Surrogate-model predictions

formula, space group, system, functional, migration barrier [eV]
ZnSe (zinc selenide), -, "interstitial Mo diffusion, net charge 0", estimated r2SCAN, 1.03
garnet YAG, -, "interstitial Sb diffusion, singly positive", surrogate HSE06, 0.79
wurtzite beryllium oxide, -, "interstitial Pd diffusion, doubly positive", ML-predicted r2SCAN, 1.26
Ir (iridium), -, vacancy-assisted diffusion of substitutional Ag on Ir sites, ML-predicted r2SCAN, 2.5
CdTe (cadmium telluride), -, "interstitial N diffusion, triply negative", estimated HSE06, 1.31
SiGe, F-43m, "Mn migration by the interstitial mechanism, ordered zinc-blende, charge -1", ML-estimated r2SCAN, 0.73
zinc-blende boron nitride, -, "interstitial Ca diffusion, doubly positive", ML-r2SCAN, 2
4H-silicon carbide, -, "vacancy-assisted diffusion of substitutional As on C sites, singly negative", ML-r2SCAN, 3.94
AlAs (aluminum arsenide), -, "interstitial Sb diffusion, triply positive", ML-r2SCAN, 1.59
zinc-blende boron arsenide, -, "vacancy-assisted diffusion of substitutional Ti on B sites, net charge -4", ML-HSE06, 3.81
ordered crystalline IGZO, -, "interstitial As diffusion, singly positive", ML-predicted r2SCAN, 0.85
fluorite-type cobalt disilicide, -, vacancy-assisted diffusion of substitutional Cr on Si sites, surrogate r2SCAN, 1.82
Al2O3, R-3c, "N migration by the interstitial mechanism, corundum, charge -1", ML-predicted r2SCAN, 1.8
rutile titanium dioxide, -, "interstitial Co diffusion, singly positive", surrogate HSE06, 0.88
β-silicon nitride, -, "interstitial Au diffusion, net charge 0", surrogate r2SCAN, 0.24
Cu2O, Pn-3m, "Ru migration by the interstitial mechanism, cuprite, charge +2", estimated r2SCAN, 0.97